Machine-learning estimates, not calculations

[ML-predicted r²SCAN+rVV10] TiTe2(0001) (P-3m1) grown on ScPO4(100) (I41/amd) (remark: this method failed a lab check: work of separation): work of separation = 0.23 J/m²
[ML-predicted r²SCAN+rVV10] Pm-3m LaPb3(110) on Cmcm Fe3Al2Si4(010): work of separation = 2.22 J/m²